Within ML-r²SCAN+rVV10, a (100) slab of O8TeV2 [Cmm2] is found to have an ionization potential (IP) of 8.4 eV.